Machine-learning estimates, not calculations

## bixbyite In2O3, complex of a silver atom occupying an indium site and nitrogen substituting for oxygen
estimated HSE06 results
fixed-charge binding energy (q = +2): 3.37 eV

## monoclinic ZrO2 in P21/c, C replacing a Zr atom paired with Re substituting for Zr
ML-estimated HSE06 results
remark: shallow levels aren't counted
depth of the -1/-2 level below the CBM: 0.94 eV

## Al2O3 in R-3c, migration of interstitial chromium, corundum, charge 0
surrogate r2SCAN results
hopping barrier for long-range diffusion: 2.64 eV

## wurtzite AlN, Ga_N-Hf_Al pair
ML-HSE06 results
remark: shallow levels aren't counted
ε(+1/0) above the valence band maximum: 2.86 eV